Estimated by a model fitted to DFT

Formula & Method & Remark & Work of separation [J/m²] \\
\hline
Hf$_{2}$Te(001) [C2/m] on a ZrS$_{2}$(0001) [P-3m1] substrate & surrogate r2SCAN+rVV10 & this method failed a lab check: work of separation & 0.81 \\
CoB(001) [Pnma] on a Cu$_{3}$Ge(001) [Pmmn] substrate & surrogate r2SCAN+rVV10 & - & 3.35 \\
Pm-3m Ni3Si(110) on I4/mmm SrGa4(101) & surrogate r2SCAN+rVV10 & - & 3.5 \\
Fm-3m Ca(110) on P63/mmc Ru(10-10) & surrogate r2SCAN+rVV10 & - & 2.83 \\
Sn(100) [I4$_{1}$/amd] on an AlTi$_{4}$N$_{3}$(0001) [P6$_{3}$/mmc] substrate & surrogate r2SCAN+rVV10 & - & 3.46 \\
Nb$_{3}$Se$_{4}$(10-10) [P6$_{3}$/m] on an Au(110) [Fm-3m] substrate & surrogate r2SCAN+rVV10 & - & 1.5 \\
ZnAl$_{2}$O$_{4}$(100) [Fd-3m] on a BiOCl(001) [P4/nmm] substrate & surrogate r2SCAN+rVV10 & - & 0.81 \\
Nb(111) [Im-3m] on a Bi(01-15) [R-3m] substrate & surrogate r2SCAN+rVV10 & - & 2.65 \\
TlInSe$_{2}$(110) [I4/mcm] on a NaNO$_{3}$(10-14) [R-3c] substrate & surrogate r2SCAN+rVV10 & - & 0.32 \\
YN(100) [Fm-3m] on a LiCl(100) [Fm-3m] substrate & surrogate r2SCAN+rVV10 & - & 1.01 \\
CuAu(101) on Mo-ended Mo2B(001) (CuAl2 structure) & surrogate r2SCAN+rVV10 & this method has passed no lab check, and failed one on pairs that react & 3.83 \\
NdGa$_{2}$(10-12) [P6/mmm] on a CsCl(100) [Pm-3m] substrate & surrogate r2SCAN+rVV10 & this method failed a lab check: work of separation & 0.85 \\